A fitted model's guesses for possibly hypothetical materials:

With ML-r2SCAN meta-GGA, we obtain for Al5As2PSe3 (Pmm2) a vib. free energy (298 K) of 1 meV/atom.